Estimates, from a fitted model

Columns: ML-estimated band gap [eV]; ML-estimated static dielectric constant
Li3VS4 2.18, 7.2
La2GeSe4.75S0.25 1.64, 17.2
Ta0.26Hf0.5N0.5O1.74 (No. 14) 3.06, 22.8
Na2Ta2Zn2SiS10 2.42, 12.2
SrLi2Ge0.01Sn0.99S4 3.13, 11.0
InSe0.08S0.92 1.80, 14.9
TeC4N3.2O0.8 3.06, 5.1
KRb2PS4 3.64, 7.3
K3LaO3 4.01, 11.8
Sn0.8Fe0.2S2 1.50, 13.7
CsTaMoO6 3.25, 28.4
Ag5Pt2Rh2S12V 0.89, 12.5
Tm4Ag3As3S12 2.10, 16.8
Li2ZnGe2S6 3.33, 8.2
CrSeF 1.57, 10.6
Pb4SBr6 2.76, 39.5